# Properties predicted by machine learning for known or invented materials (not calculations)

Al(110)/1L TiS3 junction; ML-r²SCAN+rVV10 with HSE06 band edges (remark: this method failed a lab check); n-type barrier height 0.1 eV
monolayer MoSSe (S side down) on NiTe2; ML-r²SCAN+rVV10 with HSE06 band edges (remark: this method failed a lab check); n-type barrier height 0.4 eV
Ir(110)/1L PbI2 junction; ML-r²SCAN+rVV10 with HSE06 band edges (remark: this method failed a lab check); n-type barrier height 0.6 eV
Td-MoTe2/1L WSi2N4 junction; ML-r²SCAN+rVV10 with HSE06 band edges (remark: this method failed a lab check); n-type barrier height 1.7 eV